formula  symmetry  theory  remark  result
ZrN/CdZnTe2(110) interface  -  ML-r2SCAN with HSE06 band edges  this method failed a lab check  electron Schottky barrier 0.56 eV
film of largely disordered V3Mn on Al2O3, interfacial oxygen 4.5 nm⁻²  -  ML-r²SCAN  a learned potential made the glass; this method failed a lab check  metal gate effective work function 4.04 eV
Fm-3m LaS(100) on Pn-3m SiC2N4(100)  -  ML-r2SCAN+rVV10  this method failed a lab check  work of separation 1.40 J m⁻²
CaSnS2  No. 123  ML-HSE  -  predicted bandgap 0.24 eV